Rough figures, taken from calculations and perturbed at random

compound & symmetry & system & method & remark & result \\
\hline
diamond-cubic Ge & - & Sn_Ge-H_i complex & approximate HSE06 & - & ε(+1/-1) above the valence band maximum 0.17 eV \\
polar orthorhombic HfO2 & Pca21 & Sr in place of one Hf atom paired with Sr on the Hf site & approximate HSE06 & the host may rearrange around Sr_Hf–Sr_Hf(+2) & +2/0 level relative to the VBM 0.24 eV \\
rutile SnO2 & - & N on O's site next to N on O's site & approximate HSE06 & - & transition level above valence band (0/-1) 1.99 eV \\
beta-Ga2O3 & C2/m & Mg replacing a Ga atom paired with interstitial Ga & approximate HSE06 & - & transition level above valence band (+2/0) 4.21 eV \\
α-Al2O3 & R-3c & C-on-O substitution in the first coordination shell of one F atom in place of a host O atom & approximate HSE06 & - & transition level above valence band (+3/+2) 2.56 eV \\
hafnon (HfSiO4) & - & Y_Hf-V_O complex & approximate HSE06 & - & +1/-1 level, VBM-referenced 3.78 eV \\
zinc-blende SiGe & - & complex of the V_Ge defect and As substituting for Si at nearest-neighbour separation, an ordered alloy & approximate HSE06 & As_Si–v_Ge(0) can rearrange into a lower defect; As_Si–v_Ge(-1) can rearrange into a lower defect & E(0/-1) − E_VBM 0.09 eV \\